Predictions of a model fitted to DFT for materials that may not exist.

- Sr2PdMoO6 (P-1): ML-r2SCAN gap slope with pressure -1 meV/GPa